Approximate values from a learned model for possibly hypothetical materials.

| crystal | symmetry | method | result |
|---|---|---|---|
| intermetallic Rb3NaPb4 | Cmcm | ML-r²SCAN | electronic permittivity by r2SCAN 11 |
| zinc gallium aluminum sulfide (ZnGaAlS4) | I-4 | ML-HSE | electronic permittivity 4.9 |
| K3Na9Li4Ge8As16 | P1 | ML-r²SCAN | electronic permittivity 8.0 |
| Sr2ScO3Br | P4/nmm | ML-HSE | electronic permittivity 3.5 |
| plutonium vanadium oxide (PuVO5) | C2/c | ML-HSE | electronic permittivity 4.2 |
| Al2Nb2SnSi2O13 | P312 | ML-r²SCAN | electronic permittivity by r2SCAN 3.9 |
| lithium barium plutonium oxide (LiBa4Pu3O12) | P6_3 | ML-r2SCAN+U and PBEsol+U | electronic permittivity 5.1 |
| potassium tin selenide (K4SnSe4) | Pnma | ML-r2SCAN and r2SCAN+rVV10 | electronic permittivity 3.8 |
| KCrMo2O8 | P-3m1 | ML-r2SCAN+U and HSE06 | electronic permittivity 3.2 |
| Cs2Ge(NH2)6 | P-3 | ML-r2SCAN and r2SCAN+rVV10 | electronic permittivity 2.8 |
| InAl2F9 | P-3c1 | ML-r²SCAN | electronic permittivity by r2SCAN 2.0 |
| indium gallium sulfide (In5GaS7) | P2_1/m | ML-r2SCAN and r2SCAN+rVV10 | electronic permittivity 9 |
| C10H18 | P2_1/c | ML-r²SCAN | electronic permittivity by r2SCAN 2.5 |
| potassium strontium plutonium fluoride (K2SrPuF8) | I-4m2 | ML-r²SCAN | electronic permittivity by r2SCAN 2.3 |
| Li4Sn2Hg2Te7Se | C2/c | ML-r²SCAN | electronic permittivity 7.6 |
| Tl3BTe3 | P2_1/m | ML-r²SCAN | electronic permittivity 12 |
| magnesium aluminum titanium oxide (MgAl2TiO6) | R-3 | ML-HSE | electronic permittivity 3.6 |
| CsAs3O9 | Cc | ML-r2SCAN and HSE06 | electronic permittivity 2.8 |
| Bi2Y3SbTe8 | C2/m | ML-r²SCAN | electronic permittivity 12 |
| lutetium molybdenum oxide (Lu2Mo4O15) | P-1 | ML-r²SCAN | electronic permittivity 3.8 |
| potassium sodium cadmium fluoride (KNa3Cd4F12) | Im-3 | ML-r²SCAN | electronic permittivity 2.2 |
| LiSr2HfB3O9 | P23 | ML-r²SCAN | electronic permittivity by r2SCAN 3.0 |
| Cs2Sr2HgIBr6 | Pnma | ML-HSE | electronic permittivity 3.2 |
| strontium lead copper sulfide (SrPb5Cu2S7) | P-1 | ML-r²SCAN | electronic permittivity by r2SCAN 11 |
| Tl4Al3Si3O12Cl | P-43n | ML-HSE | electronic permittivity 3.0 |
| ZnWO4·H2O | C2/c | ML-r²SCAN | electronic permittivity 3.2 |
| zinc gallium oxide (ZnGa2O4) | Imma | ML-HSE | electronic permittivity 3.8 |
| CdZn4O4S | Imm2 | ML-r2SCAN and r2SCAN+rVV10 | electronic permittivity 5.0 |
| lanthanum platinum oxide (La2PtO4) | Cmce | ML-HSE | electronic permittivity 5.4 |
| RhSbS | Pca2_1 | ML-HSE | electronic permittivity 15 |
| NaBiSe2 | Fdd2 | ML-HSE | electronic permittivity 11 |
| calcium indium vanadium oxide (Ca2InVO6) | P2_1/c | ML-HSE06, on the structure from r2SCAN | electronic permittivity 5.0 |